Predictions of a model fitted to DFT for materials that may not exist (not simulated directly):

* NaMn₁₁Ge₁₁S₃₃(CS₃) [P1]: ML-DFT-HSE06 energetic preference for ferromagnetism over the lowest-lying alternative ordering -11 meV per magnetic atom
* CaPdIn₄(1 1 2) [Cmcm]: ML-DFT-r2SCAN mean of the two principal surface stresses (tension positive) 1.07 N/m
* Hf₃RhPt₂ZnAl₂ [Amm2]: ML-DFT-r2SCAN absorptive part of the interband relative permittivity at 1 eV 22.5
* CdIn4PbBr6Cl2 [P-1]: ML-r²SCAN+rVV10 and r²SCAN Fröhlich coupling constant α for electrons 3.31